Crystal	Symmetry	Case	Theory	Remark	(+/0) defect level above the top of the valence band [eV]
Te10As4Se3S	I-42d	Te vacancy	ML-HSE	further charges may be stable	0.38
tetragonal SrZn₂P₂	P4₂mc	vacant Zn site	ML-r2SCAN with HSE06 band edges	further charges may be stable	0.04